{"formula": "Hf", "sg": "P6₃/mmc, no. 194", "case": "Au at infinite dilution", "xc": "ML-r²SCAN", "solution energy E_sol (elemental solute reference) [eV]": -0.5}
{"formula": "Te", "sg": "R3̄m, no. 166", "case": "Nb at infinite dilution", "xc": "ML-r2SCAN+rVV10", "solution energy E_sol (elemental solute reference) [eV]": -0.2}